Neural-network predictions (not calculations)

ReO3-type ScF3(100) on cubic BAs(110)
functional: ML-r2SCAN+rVV10
shortest distance across: 1.5 Å

cubic PtAl(110) on cubic BaSnO3(110)
functional: ML-r2SCAN+rVV10
shortest distance across: 1.7 Å

Fm-3m MgO(100) on P63/mmc K3P(10-10), fit 2
functional: ML-r2SCAN+rVV10
shortest distance across: 2.8 Å

trigonal La2O3(0001) on cubic Ar(111)
functional: ML-r2SCAN+rVV10
shortest distance across: 3.4 Å

cubic ZrIr3(111) on tetragonal CuGaSe2(101)
functional: ML-r2SCAN+rVV10
shortest distance across: 2.4 Å

body-centered cubic Na(100) on hexagonal MoP(10-10)
functional: ML-r2SCAN+rVV10
shortest distance across: 2.8 Å

P3221 SiO2(10-10) on P4/mmm TaRu(101), fit 2
functional: ML-r2SCAN+rVV10
shortest distance across: 1.9 Å

P63/mmc Tb(0001) on P63/mmc MoTe2(0001)
functional: ML-r2SCAN+rVV10
shortest distance across: 3.1 Å

wolframite-type InNbO4(010) on face-centered cubic Au(100)
functional: ML-r2SCAN+rVV10
shortest distance across: 2.4 Å

P-6m2 NbN(10-10) on R-3m LaSb5O12(10-14)
functional: ML-r2SCAN+rVV10
shortest distance across: 1.9 Å

I-42m Ag2BaGeS4(110) on Cmcm InPO4(010)
functional: ML-r2SCAN+rVV10
shortest distance across: 2.3 Å

monoclinic Ga2O3(100) on orthorhombic ZnAs(001)
functional: ML-r2SCAN+rVV10
shortest distance across: 2.1 Å

cubic AlP(110) on orthorhombic perovskite NdGaO3(100)
functional: ML-r2SCAN+rVV10
shortest distance across: 1.8 Å

cubic SrMg(111) on tetragonal CrO2(110)
functional: ML-r2SCAN+rVV10
shortest distance across: 2.0 Å

Fm-3m Pt(110) on Cmcm YGe(010)
functional: ML-r2SCAN+rVV10
shortest distance across: 2.5 Å

cubic Mg2Sn(111) on tetragonal SnO2(101)
functional: ML-r2SCAN+rVV10
shortest distance across: 1.9 Å